Machine-learning estimates, not calculations

[ML-predicted r2SCAN+rVV10] hexagonal PbI2(0001) [4H polytype] deposited on rhombohedral AgScO2(01-12): work of separation (WoS) = 0.3 J m⁻²
[ML-predicted r2SCAN+rVV10] bcc Mo(110) deposited on rhombohedral B6As(01-12) (remark: this method failed a lab check: work of separation): work of separation (WoS) = 3.9 J m⁻²
[ML-predicted r2SCAN+rVV10] hexagonal TaS2(0001) deposited on cubic Fe(110): work of separation (WoS) = 2.1 J m⁻²
[ML-predicted r2SCAN+rVV10] bcc Li(110) deposited on monoclinic Lu2WO6(001) (remark: this method failed a lab check: work of separation): work of separation (WoS) = 1.9 J m⁻²
[ML-predicted r2SCAN+rVV10] tetragonal PdHg(101) deposited on hexagonal Ru(10-11): work of separation (WoS) = 3.3 J m⁻²
[ML-predicted r2SCAN+rVV10] Fm-3m MgO(100) on R-3m CuRhO2(10-11): work of separation (WoS) = 1.1 J m⁻²
[ML-predicted r2SCAN+rVV10] trigonal HfS2(0001) deposited on orthorhombic Sc2S3(001): work of separation (WoS) = 0.4 J m⁻²
[ML-predicted r2SCAN+rVV10] P4/mmm PdHg(101) on I4/m Hf5Te4(110): work of separation (WoS) = 1.5 J m⁻²
[ML-predicted r2SCAN+rVV10] β-W(100) deposited on hexagonal Mg(0001): work of separation (WoS) = 2.9 J m⁻²
[ML-predicted r2SCAN+rVV10] Ca(111) on α-cristobalite-type SiO2(101) (remark: this method failed a lab check: a work of adhesion's change between two substrates): interfacial cleavage energy = 0.8 J m⁻²
[ML-predicted r2SCAN+rVV10] Sr(001) on CaWO4(112) (remark: this method failed a lab check: a work of adhesion's change between two substrates): interfacial cleavage energy = 0.9 J m⁻²
[ML-predicted r2SCAN+rVV10] orthorhombic FeAl3Si2(110) deposited on rhombohedral RbYS2(10-14) (remark: this method failed a lab check: work of separation): work of separation (WoS) = 0.8 J m⁻²